Neural-network predictions for known or invented materials (not simulated directly):

CaGe/Cd$_{2}$SeTe(110) interface
functional: ML-r²SCAN with HSE06 band edges
remark: this method failed a lab check
n-type Schottky barrier: -0.47 eV